Machine-learning estimates for real and hypothetical materials (not first-principles results):

Task: estimate the ML-r2SCAN result for SrCa$_3$Ni$_5$Sn$_3$Au$_2$ (space group P4/nmm, tetragonal).
Answer: ω$_p$ 3.66 eV

Task: estimate the ML-r2SCAN result for Fe6Ga2B (space group P-62m).
Answer: ω$_p$ 4.22 eV

Q: What does ML-r2SCAN give for Li$_2$PdSi (space group P4$_2$/mmc, tetragonal)?
A: The ω$_p$ is 5.84 eV.

Task: estimate the ML-r2SCAN result for VRu$_5$P (space group P4/mmm, tetragonal).
Answer: ω$_p$ 4.87 eV